Estimated by a model fitted to DFT

ZrO2 (P21/c), migration of interstitial nickel, monoclinic, charge +1 | estimated r2SCAN | migration energy 2.5 eV